Surrogate-model predictions

1. monoclinic hafnium dioxide, defect pair of As at the O position and W at the Hf position (AsO–WHf): ML-predicted HSE06 binding energy Eb (positive = bound) for Fermi level in the middle of the gap 1.71 eV
2. 4H-silicon carbide, defect pair of Ge at the C position and interstitial H (Ge_C–H_i): ML-HSE06 binding energy Eb (positive = bound) for neutral defects 0.36 eV
3. alpha-aluminium oxide (R-3c, no. 167), defect pair of Y at the Al position and interstitial K (Y_Al–K_i): ML-estimated HSE06 binding energy Eb (positive = bound) for Y_Al^× + K_i′ → (Y_Al-K_i)′ 0.81 eV